# ML estimates for known or invented materials

[ML-r²SCAN] AlVO₄ (aluminium orthovanadate) [C2/m], Al–V exchange defect, charge: 0: site-exchange energy for two neighboring atoms = 1.35 eV